ML estimates for possibly hypothetical materials (not simulated directly)

Q: What does ML-r2SCAN give for Cs2HgN4O5 [#82]?
A: The r2SCAN band gap without spin-orbit coupling is 2.86 eV.

Task: estimate the ML-r2SCAN result for Zn4Lu6O12Se [#217].
Answer: r2SCAN band gap without spin-orbit coupling 2.94 eV

Q: What does ML-r2SCAN give for SrBe2P2 [I4/mmm]?
A: The r2SCAN band gap without spin-orbit coupling is 0.81 eV.

Q: What does ML-r2SCAN give for Pb8Cu(BO3)6 [R-3]?
A: The r2SCAN band gap without spin-orbit coupling is 1.56 eV.

Task: estimate the ML-r2SCAN result for rubidium copper neptunium oxide (Rb2Cu3NpO6) [#35].
Answer: r2SCAN band gap without spin-orbit coupling 0.71 eV

Task: estimate the ML-r2SCAN result for Mn3In2P2Se8S3 [#1].
Answer: r2SCAN band gap without spin-orbit coupling 1.16 eV

Q: What does ML-r2SCAN give for cesium thorium chloride (Cs2ThCl8) [#71]?
A: The r2SCAN band gap without spin-orbit coupling is 3.14 eV.

Task: estimate the ML-r2SCAN result for C22H24O4S2 [#2].
Answer: r2SCAN band gap without spin-orbit coupling 3.21 eV